{"compound": "Mn3SI3Br", "space_group": "P2_1/m, monoclinic", "method": "ML-r2SCAN and r2SCAN+rVV10", "static dielectric constant": 9.4}
{"compound": "CdBi4I6", "space_group": "P4/mnc", "method": "ML-r2SCAN+rVV10", "mean electron effective mass [electron masses]": 0.36}
{"compound": "barium silicon oxide glass (Ba0.88Si0.12O1.12)", "method": "ML-r2SCAN+rVV10", "remark": "a learned potential made the glass", "Young's modulus [GPa]": 39.6}
{"compound": "TmAgS2", "space_group": "P2_12_12_1, orthorhombic", "system": "silver-site vacancy", "method": "ML-r2SCAN with HSE06 band edges", "remark": "further charges may be stable; 4f levels left out", "transition level above valence band (0/-1) [eV]": 0.06}
{"compound": "Li3Sr3Ni4N4", "space_group": "Immm, orthorhombic", "method": "ML-r²SCAN", "bulk modulus [GPa]": 76}
{"compound": "ScWF6", "space_group": "R-3, rhombohedral", "method": "ML-r2SCAN+U+rVV10", "hole mass [m_e]": 12.5}
{"compound": "SrPdCl4", "space_group": "I4/mcm, tetragonal", "system": "(001)-oriented surface, from the bulk band edges", "method": "ML-HSE", "ionization potential [eV]": 7.86}
{"compound": "ZnSTe (Te content 50%)/ZnSeTe (Te content 12.5%) heterojunction, (110) orientation, at the in-plane lattice constant of AlP", "method": "ML-HSE06 with spin–orbit coupling", "remark": "this method failed a lab check", "electron barrier from the first layer into the second [eV]": -0.13}
{"compound": "NaAlO2", "space_group": "R-3m", "system": "Fe on Al's site", "method": "ML-r2SCAN with HSE06 band edges", "remark": "further charges may be stable", "transition level above valence band (0/-1) [eV]": 4.67}
{"compound": "W in the Ta matrix (T = 400 K)", "method": "ML-r²SCAN", "free energy of segregation to grain boundaries [eV]": -0.17}
{"compound": "K3AlAs2", "space_group": "P-1", "system": "La on As's site", "method": "ML-r2SCAN+rVV10 with HSE06 band edges", "remark": "further charges may be stable", "transition level above valence band (+1/0) [eV]": 0.60}
{"compound": "Sb-Se glass (36 at.% Se, balance Sb)", "method": "ML-r2SCAN+rVV10", "remark": "a learned potential made the glass", "Young's modulus [GPa]": 26.1}
{"compound": "ScAs contact on ZnO (10-10)", "method": "ML-r2SCAN with HSE06 band edges", "remark": "this method failed a lab check", "electron barrier [eV]": -0.16}
{"compound": "CuInTiS3", "space_group": "Cmcm, orthorhombic", "system": "(010)-oriented surface", "method": "ML-r2SCAN+rVV10", "surface energy [J/m²]": 0.31}
{"compound": "Cr (110)/SnO2 (100)", "method": "ML-r2SCAN+rVV10 with HSE06 band edges", "electron barrier [eV]": -0.54}
{"compound": "AlCd2Cu2NiTeO9", "space_group": "P-1", "method": "ML-HSE", "estimated band gap [eV]": 1.98}
{"compound": "I4/mmm Pt2Si(112) on R-3 ZnGeO3(0001)", "method": "ML-r2SCAN+rVV10 with HSE06 band edges", "remark": "this method failed a lab check", "electron barrier [eV]": 1.68}
{"compound": "Rb2KSbF6", "space_group": "R3, rhombohedral", "method": "ML-r²SCAN", "formation energy [eV per atom]": -2.81}
{"compound": "K2HgTe", "space_group": "Fm-3m, cubic", "method": "ML-r2SCAN and r2SCAN+rVV10", "electronic permittivity": 6.27}
{"compound": "Al6Cd2Sb2Mo9O43", "space_group": "R-3c", "system": "(10-10) surface", "method": "ML-r²SCAN", "surface energy [J/m²]": 0.79}
{"compound": "W5Cr11", "space_group": "Pm", "method": "ML-HSE", "estimated band gap [eV]": 0.00}
{"compound": "PbZr0.25Ge0.75O3/La0.5Y0.5ScO3 heterojunction, (001) orientation, at the in-plane lattice constant of BiAl0.25Sc0.75O3", "method": "an ML model of a dielectric-dependent hybrid with spin–orbit coupling", "remark": "this method failed a lab check", "hole barrier from the first layer into the second [eV]": 0.76}
{"compound": "ThFe7CoSb42Pd7", "space_group": "P312", "system": "(11-20) surface", "method": "an ML model of the study of adsorption in HSE06 (starting from r2SCAN's structures)", "adsorption energy of H by HSE06 [eV]": -0.28}
{"compound": "hexagonal LiPd (0001) contact on cubic BP (110)", "method": "ML-r2SCAN+rVV10 with HSE06 band edges", "remark": "this method failed a lab check", "electron barrier [eV]": 1.30}
{"compound": "Tm2Cu2O5", "space_group": "Pna21", "method": "ML-r2SCAN+rVV10", "remark": "4f levels left out", "estimated band gap [eV]": 1.42}
{"compound": "S-Ge-Te-Sn glass (30 at.% Ge, 30 at.% Te and 5 at.% Sn, balance S)", "method": "ML-r²SCAN", "remark": "a learned potential made the glass", "static dielectric constant": 16.9}
{"compound": "Bi (0001)/PtSi (111)", "method": "ML-r2SCAN+rVV10", "remark": "this method failed a lab check", "work of separation [J/m²]": 0.99}
{"compound": "AgZnGaSe3", "space_group": "I-42d, tetragonal", "method": "ML-r²SCAN", "bulk modulus [GPa]": 60}
{"compound": "rhombohedral TlSbTe2 (10-14) deposited on tetragonal ZnSiAs2 (110)", "method": "ML-r2SCAN+rVV10 with HSE06 band edges", "valence offset (film less substrate) [eV]": 0.29}
{"compound": "InGaAs (In content 12.5%)/In0.4375Ga0.5625As0.4375P0.5625 heterojunction, (001) orientation, at the in-plane lattice constant of GaAs", "method": "ML-HSE06 with spin–orbit coupling", "remark": "this method failed a lab check", "hole barrier from the first layer into the second [eV]": 0.23}
{"compound": "C12H6N4", "space_group": "P-1, triclinic", "system": "nitrogen-on-carbon antisite", "method": "ML-HSE", "remark": "further charges may be stable", "transition level above valence band (0/-1) [eV]": 2.19}
{"compound": "CsSmSiS4", "space_group": "P2_12_12_1, orthorhombic", "method": "ML-r²SCAN", "formation energy [eV per atom]": -1.68}